# Surrogate-model predictions for real and hypothetical materials

Compound & Symmetry & System & Method & Remark & Result \\
\hline
cubic AlN & F4̄3m & gold-for-aluminum substitution & an ML model of the study of a defect (r²SCAN, against HSE06's band edges) & further charges may be stable & defect formation energy for a midgap Fermi level, minimized over the allowed atomic chemical potentials 6.36 eV \\
Li3BO3 & P21/c & Mn on Li's site, in the growth that favours it most & ML-r²SCAN with HSE06 band edges & further charges may be stable & energy of defect formation with the Fermi level at the gap centre 1.19 eV \\
SnO2 & P-3m1 & N on O's site & an ML model of the study of a defect (r²SCAN+rVV10, against HSE06's band edges) & further charges may be stable & defect formation energy for a midgap Fermi level, minimized over the allowed atomic chemical potentials 3.23 eV \\
Mg₂BaN₂ & P3̄m1 & nitrogen vacancy, in the growth regime where the defect forms most readily & ML-r²SCAN with HSE06 band edges & further charges may be stable & energy of defect formation with the Fermi level at the gap centre 0.80 eV \\